At the ML-r²SCAN+rVV10 level, F-43m GaN(110) covered by I41/a CaZnF4(101) shows a shortest distance across of 1.88 Å.
According to ML-r²SCAN+rVV10, R-3m PtCoO2(01-12) covered by F-43m ZnTe(110) has a shortest distance across of 2.02 Å.
According to ML-r²SCAN+rVV10, P-6m2 WC(11-20) covered by P-31m Ta2N(10-10) has a shortest distance across of 2.10 Å.
At the ML-r²SCAN+rVV10 level, P63/mmc V2AlC(10-10) covered by P-6m2 WN(10-10) shows a shortest distance across of 1.89 Å.
According to ML-r²SCAN+rVV10, P63/mmc Ru(10-11) covered by Pnma NdGaO3(001), coincidence cell 3 has a shortest distance across of 2.04 Å.
At the ML-r²SCAN+rVV10 level, Pm-3m BaSnO3(110) covered by P-6m2 WN(10-10) shows a shortest distance across of 1.87 Å.
According to ML-r²SCAN+rVV10, F-43m AlP(100) covered by P42/mnm SnO2(100) has a shortest distance across of 1.74 Å.
According to ML-r²SCAN+rVV10, P-4m2 InGaAs2(112) [zincblende (110)] covered by Fm-3m Li2Te(110) has a shortest distance across of 2.64 Å.